Machine-learning estimates, not calculations

At the ML-predicted r2SCAN+rVV10 level, rhombohedral KPrS2(0001) on tetragonal BaTiO3(110) shows an interface separation energy of 0.41 J m-2.

At the ML-predicted r2SCAN+rVV10 level, wurtzite CuI(10-10) on cubic SrZrO3(100) shows an interface separation energy of 0.62 J m-2.

According to ML-predicted r2SCAN+rVV10, L12 NbIr3(111) on hexagonal LiO(0001) (remark: this method failed a lab check: work of separation) has an interface separation energy of 1.14 J m-2.

At the ML-predicted r2SCAN+rVV10 level, CsCl-type NdZn(111) on tetragonal BaTe3(100) (remark: this method failed a lab check: work of separation) shows an interface separation energy of 2.18 J m-2.

At the ML-predicted r2SCAN+rVV10 level, hexagonal V2AlC(0001) on body-centered tetragonal In(101) shows an interface separation energy of 2.95 J m-2.

According to ML-predicted r2SCAN+rVV10, Fd-3m MgAl2O4(110) on Pnma LaRhO3(001) has an interface separation energy of 2.94 J m-2.

According to ML-predicted r2SCAN+rVV10, P6/mmm NbAu2(10-10) on Im-3m W(100) has an interface separation energy of 5.17 J m-2.

At the ML-predicted r2SCAN+rVV10 level, Pbcn FeAl3Si2(001) on R-3m LiRhO2(10-14) (remark: this method failed a lab check: work of separation) shows an interface separation energy of 3.37 J m-2.

At the ML-predicted r2SCAN+rVV10 level, I41/amd Sn(101) on F-43m NiMnSb(100) shows an interface separation energy of 2.34 J m-2.

At the ML-predicted r2SCAN+rVV10 level, C40 NbGe2(10-11) on cubic MgS(100) (remark: this method failed a lab check: work of separation) shows an interface separation energy of 0.62 J m-2.

At the ML-predicted r2SCAN+rVV10 level, cubic V3Sb(100) on fcc Pd(100) shows an interface separation energy of 4.41 J m-2.